{"compound": "non-crystalline 21.5La₂O₃–36.2WO₃–29.5SiO₂–12.8Al₂O₃ (mol%)", "method": "ML-r2SCAN+rVV10", "remark": "a learned potential made the glass", "density ρ [g/cm3]": 5.1}
{"compound": "non-crystalline As₄₈Sb₁₀Si₄₂", "method": "ML-r2SCAN+rVV10", "remark": "a learned potential made the glass", "density ρ [g/cm3]": 4.1}
{"compound": "amorphous Ge47Si31Na19B3 oxide", "method": "ML-r2SCAN+rVV10", "remark": "a learned potential made the glass", "density ρ [g/cm3]": 3.2}
{"compound": "amorphous Sn4S61Te35", "method": "ML-r2SCAN+rVV10", "remark": "a learned potential made the glass", "density ρ [g/cm3]": 3.8}
{"compound": "amorphous N73B20P7", "method": "ML-r2SCAN meta-GGA", "remark": "a learned potential made the glass", "density ρ [g/cm3]": 2.8}
{"compound": "amorphous Zn29In28Ni23As20 oxide", "method": "ML-r2SCAN+rVV10", "remark": "a learned potential made the glass", "density ρ [g/cm3]": 5.7}
{"compound": "non-crystalline 81ZnO–8.9Al₂O₃–5.4Y₂O₃–4.8Ta₂O₅ (mol%)", "method": "ML-r2SCAN+rVV10", "remark": "a learned potential made the glass", "density ρ [g/cm3]": 5.6}
{"compound": "non-crystalline Au₅₄Ti₃₂N₁₄", "method": "ML-r2SCAN meta-GGA", "remark": "a learned potential made the glass", "density ρ [g/cm3]": 12.4}
{"compound": "amorphous W64H24P12", "method": "ML-r2SCAN meta-GGA", "remark": "a learned potential made the glass", "density ρ [g/cm3]": 15.1}
{"compound": "non-crystalline 85Al₂O₃–15Bi₂O₃ (mol%)", "method": "ML-r2SCAN+rVV10", "remark": "a learned potential made the glass", "density ρ [g/cm3]": 4.3}
{"compound": "non-crystalline 86.9HfO₂–4.7Al₂O₃–8.4TiO₂ (mol%)", "method": "ML-r2SCAN+rVV10", "remark": "a learned potential made the glass", "density ρ [g/cm3]": 8.7}
{"compound": "non-crystalline Fe₄₁P₃₅Si₂₄", "method": "ML-r2SCAN meta-GGA", "remark": "a learned potential made the glass", "density ρ [g/cm3]": 5.5}
{"compound": "a-Zr₅₉Pt₂₆Cu₇B₈", "method": "ML-r2SCAN meta-GGA", "remark": "a learned potential made the glass", "density ρ [g/cm3]": 9.6}
{"compound": "non-crystalline 87.6MgO–12.4Ga₂O₃ (mol%)", "method": "ML-r2SCAN+rVV10", "remark": "a learned potential made the glass", "density ρ [g/cm3]": 3.6}
{"compound": "non-crystalline Zr₆₁N₃₀Pd₉", "method": "ML-r2SCAN meta-GGA", "remark": "a learned potential made the glass", "density ρ [g/cm3]": 6.9}
{"compound": "non-crystalline 22.7K₂O–19.1Al₂O₃–36.9SiO₂–21.3TiO₂ (mol%)", "method": "ML-r2SCAN+rVV10", "remark": "a learned potential made the glass", "density ρ [g/cm3]": 2.5}